ZrRhIn3 [Pm-3m] was studied in ML-r2SCAN, where its interband ε2 (2 eV) equals 19.1.
Within ML-r2SCAN, AuPtZrMg [F-43m] is found to have an interband ε2 (2 eV) of 8.6.
W3ZrSi2 [C2/m] was studied in ML-r2SCAN, where its interband ε2 (2 eV) equals 22.8.
Cu2Fe10Al3Ge5 [Fm-3m] was studied in ML-r2SCAN, where its interband ε2 (2 eV) equals 18.3.
Within ML-r2SCAN, Sn2InBa8 [C2/m] is found to have an interband ε2 (2 eV) of 14.4.
Within ML-r2SCAN, PdIrPt2 [P4/mmm] is found to have an interband ε2 (2 eV) of 24.3.
Within ML-r2SCAN, InPtAgMg [F-43m] is found to have an interband ε2 (2 eV) of 2.91.
Sn3NiPt5 [P63/mcm] was studied in ML-r2SCAN, where its interband ε2 (2 eV) equals 18.5.
Within ML-r2SCAN, Nb6GaTe3Se5 [Pmmm] is found to have an interband ε2 (2 eV) of 15.6.
Rh3Sn5In4Ta2Ba2 [P-1] was studied in ML-r2SCAN, where its interband ε2 (2 eV) equals 21.1.
Within ML-r2SCAN, Pd2AlSi [P-1] is found to have an interband ε2 (2 eV) of 19.5.
Within ML-r2SCAN, Sb4Zn2Ga [P63/mcm] is found to have an interband ε2 (2 eV) of 19.8.
Within ML-r2SCAN+rVV10, Sn2Cu2GaTe4As [Cmc21] is found to have an interband ε2 (2 eV) of 13.7.
Within ML-r2SCAN, Bi2Sb4As3Pt24 [Amm2] is found to have an interband ε2 (2 eV) of 27.7.
Within ML-r2SCAN, Al4Ga2La3 [C2/m] is found to have an interband ε2 (2 eV) of 15.7.
Within ML-r2SCAN, Ti2NAg [P4/mmm] is found to have an interband ε2 (2 eV) of 16.7.
Sn3Au4La2Ge [Cmc21] was studied in ML-r2SCAN, where its interband ε2 (2 eV) equals 22.3.
Within ML-r2SCAN, Ga5Au [P4/mmm] is found to have an interband ε2 (2 eV) of 25.1.
RhAg2Cu2AlSc3 [F-43m] was studied in ML-r2SCAN, where its interband ε2 (2 eV) equals 12.2.
LaRh6B4 [P6/mmm] was studied in ML-r2SCAN, where its interband ε2 (2 eV) equals 17.6.
RhIr6Mo2 [C2/m] was studied in ML-r2SCAN, where its interband ε2 (2 eV) equals 47.3.
La2HfBPdPt7 [P4/mmm] was studied in ML-r2SCAN, where its interband ε2 (2 eV) equals 25.2.
Within ML-r2SCAN, Rh3Ni2As [Fmmm] is found to have an interband ε2 (2 eV) of 26.7.
Within ML-r2SCAN, Ag3Al2Ca [P6/mmm] is found to have an interband ε2 (2 eV) of 11.6.